{"formula": "PdSi3P4", "sg": "I-42m, tetragonal", "xc": "ML-r2SCAN", "phonon contribution to the Helmholtz free energy (T = 1000 K) [meV atom⁻¹]": -252}
{"formula": "Si15C13O4", "sg": "I-4m2, tetragonal", "xc": "ML-r²SCAN+rVV10", "density of states effective mass of holes [m0]": 2.4}
{"formula": "C8H10N8O4Zn2", "sg": "C2/c, monoclinic", "xc": "ML-r²SCAN+rVV10", "stiffness matrix element C11 [GPa]": 37}
{"formula": "MgNb8Cd3O24", "sg": "P-1", "case": "(001) surface, from the bulk band edges", "xc": "ML-r2SCAN", "CBM depth below vacuum [eV]": 4.1}